compound; symmetry; case; theory; result
face-centered cubic elemental rhodium; -; isolated P solute atom; ML-r²SCAN; solution energy relative to the elemental solute -0.6 eV
Nb6FeCo; Pm-3; Fe and Nb on each other's sites, charge: 0; ML-r²SCAN; formation energy of a close antisite pair 0.4 eV